Machine-learning estimates, not calculations

SiC in P63mc, In migration by the vacancy mechanism, 4H, on C's site, paired with a vacancy of C, charge +1 by ML-r2SCAN → migration barrier 6.49 eV